Estimated by a model fitted to DFT

V(Si)-mediated Sn(Si) diffusion in SiC (P6_3mc) (4H, 2+ charge state) was studied in ML-estimated r²SCAN, where its migration barrier equals 6.2 eV.

Within ML-HSE, V(O)-mediated Se(O) diffusion in SiO2 (P3_221) (α-quartz, 2+ charge state) is found to have a migration barrier of 3.95 eV.

Within ML-r²SCAN, Ti(i) migration in SnO2 (P4_2/mnm) (rutile, 2+ charge state) is found to have a migration barrier of 1.08 eV.

Ga(i) migration in GeO2 (P4_2/mnm) (rutile, 1+ charge state) was studied in ML-predicted HSE, where its migration barrier equals 0.79 eV.

Within surrogate r²SCAN, Se migration by the vacancy mechanism in Sc2O3 (Ia-3) (bixbyite, on O's site, paired with a vacancy of O, charge 0) is found to have a migration barrier of 3.76 eV.

Within ML-r²SCAN, Zr(i) migration in GaAs (F-43m) (zinc-blende, neutral charge state) is found to have a migration barrier of 1.67 eV.

Ba migration by the vacancy mechanism in TiO2 (I41/amd) (anatase, on Ti's site, paired with a vacancy of Ti, charge -6) was studied in surrogate HSE, where its migration barrier equals 2.26 eV.

Within ML-HSE, Sr(i) migration in HfO2 (Pca2_1) (polar orthorhombic, 2+ charge state) is found to have a migration barrier of 2.14 eV.

V(Zn)-mediated Zr(Zn) diffusion in ZnSe (F-43m) (zinc-blende, neutral charge state) was studied in ML-predicted r²SCAN, where its migration barrier equals 1.6 eV.

V(Nb)-mediated Ag(Nb) diffusion in Nb (Im-3m) (bcc) was studied in surrogate r²SCAN, where its migration barrier equals 1.06 eV.

Br migration by the interstitial mechanism in LaAlO3 (R-3c) (rhombohedral, charge +1) was studied in ML-r²SCAN, where its migration barrier equals 1.53 eV.

Within surrogate r²SCAN, Ar(i) migration in CdTe (F-43m) (zinc-blende, neutral charge state) is found to have a migration barrier of 0.74 eV.

Within ML-estimated HSE, Pd migration by the interstitial mechanism in La2O3 (P-3m1) (hexagonal, charge 0) is found to have a migration barrier of 0.75 eV.

Within ML-r²SCAN, Br(i) migration in GaP (F-43m) (zinc-blende, 1+ charge state) is found to have a migration barrier of 1.22 eV.

Lu(i) migration in YF3 (Pnma) (orthorhombic, 3+ charge state) was studied in ML-HSE, where its migration barrier equals 2.13 eV.

Re migration by the interstitial mechanism in SiGe (F-43m) (ordered zinc-blende, charge +1) was studied in estimated HSE, where its migration barrier equals 1.27 eV.

Within estimated r²SCAN, C(i) migration in YOF (R-3m) (rhombohedral, neutral charge state) is found to have a migration barrier of 1.6 eV.

Within estimated HSE, Pd(i) migration in ZnTe (F-43m) (zinc-blende, neutral charge state) is found to have a migration barrier of 0.43 eV.

V(C)-mediated W(C) diffusion in C (Fd-3m) (diamond-cubic, neutral charge state) was studied in ML-estimated r²SCAN, where its migration barrier equals 8.72 eV.

Within surrogate r²SCAN, Ni migration by the vacancy mechanism in GaSb (F-43m) (zinc-blende, on Ga's site, paired with a vacancy of Ga, charge 0) is found to have a migration barrier of 1.44 eV.

Within ML-HSE, interstitial vanadium diffusion in Cu2O (Pn-3m) (cuprite, 5+ charge state) is found to have a migration barrier of 1.21 eV.

Within ML-predicted r²SCAN, Zr(i) migration in Si (Fd-3m) (diamond-cubic, 1+ charge state) is found to have a migration barrier of 2.25 eV.

Within ML-estimated r²SCAN, Sn migration by the vacancy mechanism in Pt (Fm-3m) (fcc, on Pt's site, paired with a vacancy of Pt) is found to have a migration barrier of 1.37 eV.

Within ML-estimated r²SCAN, Sn(i) migration in ZrO2 (P4_2/nmc) (tetragonal, neutral charge state) is found to have a migration barrier of 1.17 eV.

Within ML-r²SCAN, Bi migration by the interstitial mechanism in Al2O3 (C2/m) (θ-phase, charge +1) is found to have a migration barrier of 0.74 eV.

Within surrogate r²SCAN, C(i) migration in Ga2O3 (C2/m) (β-phase, 2+ charge state) is found to have a migration barrier of 1.36 eV.

Cu migration by the interstitial mechanism in HfZrO4 (Pc) (ordered ferroelectric, charge +1) was studied in ML-HSE, where its migration barrier equals 1.16 eV.

Co(i) migration in BN (P6_3/mmc) (hexagonal, 1+ charge state) was studied in estimated HSE, where its migration barrier equals 0.3 eV.

V(N)-mediated Cl(N) diffusion in GaN (P6_3mc) (wurtzite, 1+ charge state) was studied in ML-predicted r²SCAN, where its migration barrier equals 4.26 eV.

Within ML-r²SCAN, V(Si)-mediated Ga(Si) diffusion in CoSi2 (Fm-3m) (fluorite-type) is found to have a migration barrier of 1.93 eV.

Se(i) migration in Si3N4 (P6_3/m) (β-phase, 2+ charge state) was studied in ML-estimated r²SCAN, where its migration barrier equals 0.3 eV.

Within ML-estimated r²SCAN, Sb(i) migration in BeO (P6_3mc) (wurtzite, 3+ charge state) is found to have a migration barrier of 2.65 eV.